According to ML-r2SCAN, Zn4O3Ga16 (#123) has a predicted energy band gap of 0.0 eV.